Q: What does ML-RPBE give for the TaHf(112) surface (I4$_{1}$/amd, No. 141)?
A: The adsorption energy of OH by RPBE is -1.98 eV.

Q: What does ML-DFT-r2SCAN give for the (011) surface of CuGe (Pnma)?
A: The adsorption energy of NH3 by r2SCAN is -0.63 eV.

Task: estimate the ML model of the study of adsorption in HSE06+D4 (starting from r2SCAN's structures) result for the (110) surface of NaBaHgSiO4 (P212121).
Answer: adsorption energy of CO by HSE06+D4 -0.61 eV

Q: What does ML-DFT-r2SCAN give for the Au$_{2}$RhMg$_{5}$(010) surface (Pbam, No. 55)?
A: The adsorption energy of C by r2SCAN is 3.43 eV.

Q: What does ML-RPBE give for the Sc$_{23}$Se$_{32}$(100) surface (P1, No. 1)?
A: The adsorption energy of CO by RPBE is -0.63 eV.

Task: estimate the ML model of the study of adsorption in HSE06+D4 (starting from r2SCAN's structures) result for the (0001) surface of La2Co3 (P-3m1).
Answer: adsorption energy of S by HSE06+D4 -3.03 eV

Task: estimate the ML-DFT-r2SCAN result for the (111) surface of IrB (Cmcm).
Answer: adsorption energy of S by r2SCAN -1.37 eV

Task: estimate the ML model of the study of adsorption in HSE06 (starting from r2SCAN's structures) result for the (0001) surface of Li2Pt2Sb (R-3m).
Answer: adsorption energy of O by HSE06 0.86 eV

Task: estimate the ML-DFT-r2SCAN result for the Rh$_{2}$Mo$_{2}$Sn$_{6}$Fe$_{7}$(211) surface (Pmma, No. 51).
Answer: adsorption energy of C by r2SCAN 1.91 eV

Task: estimate the ML-DFT-r2SCAN result for the (010) surface of Ir6ZnAl5 (Cmmm).
Answer: adsorption energy of S by r2SCAN -1.70 eV

Q: What does ML-DFT-r2SCAN give for the Au$_{3}$Rh$_{3}$CdLaSr$_{2}$(11-20) surface (R3, No. 146)?
A: The adsorption energy of S by r2SCAN is -2.39 eV.

Q: What does ML-RPBE give for the V$_{2}$BaSb$_{2}$(011) surface (Pm, No. 6)?
A: The adsorption energy of OH by RPBE is -1.47 eV.

Task: estimate the ML model of the study of adsorption in HSE06+D4 (starting from r2SCAN's structures) result for the GaAgEr(101) surface (Pnma, No. 62).
Answer: adsorption energy of N by HSE06+D4 -1.57 eV

Task: estimate the ML-DFT-r2SCAN result for the (11-1) surface of TaFeO4 (P21/c).
Answer: adsorption energy of Cl by r2SCAN 0.44 eV

Q: What does an ML model of the study of adsorption in HSE06+D4 (starting from r2SCAN's structures) give for the (010) surface of EuLaMnNbO6 (Pc)?
A: The adsorption energy of H by HSE06+D4 is -0.25 eV.

Q: What does ML-RPBE give for the Sn$_{9}$As$_{6}$OS$_{2}$(1-10) surface (P1, No. 1)?
A: The adsorption energy of Cl by RPBE is -0.60 eV.